# Neural-network predictions for known or invented materials (not calculations)

Calculations on 1L GaS on a ZrSiSe electrode with ML-r2SCAN+rVV10 yield an unrelaxed work of adhesion of 0.25 J m-2. Calculations on 1L phosphorene on a NbS2 electrode with ML-r2SCAN+rVV10 yield an unrelaxed work of adhesion of 0.36 J m-2.